Hf5VSi4 in P4/m, #83 was studied in ML-r2SCAN meta-GGA, where its modulus of elasticity in shear equals 112 GPa. Gd3FeGaS7 in P63, #173 was studied in ML-HSE06 hybrid DFT, where its optical dielectric constant equals 6.43. amorphous Si71Ta19Y10 oxide was studied in an ML model of a learned potential, where its density equals 3.41 g/cm³. Sc3Cs2Sb(0001) in P-3m1, #164 was studied in ML-r2SCAN meta-GGA, where its work function φ equals 2.03 eV. Within ML-r2SCAN meta-GGA, CsAlTe2(010) in C2/c, #15 is found to have an ionisation energy of 4.41 eV. Within ML-r2SCAN+rVV10, amorphous Ge66Si15Se19 (remark: a learned potential made the glass) is found to have a density of 4.71 g/cm³. Mn2CoInN(110) in P4/mmm, #123 was studied in ML-r2SCAN meta-GGA, where its work function φ equals 4.13 eV. Within ML-r2SCAN+rVV10, monolayer WSe2 on NbSe2 is found to have an unrelaxed separation energy per unit area of 0.32 J/m^2.